Surrogate-model predictions

ML-predicted HSE06 predicts that a vacancy left by a missing Hf atom and La occupying one Hf site on neighbouring sites in baddeleyite-type HfO2 (remark: shallow levels aren't counted) has a thermodynamic charge transition level (-1/-3) from the valence band of 2.14 eV.